Estimated by a model fitted to DFT

carborundum [P6$_{3}$mc], Sn–vacancy pair moving on the C sublattice, 4H, 2- charge state by ML-HSE06 → migration barrier 4.67 eV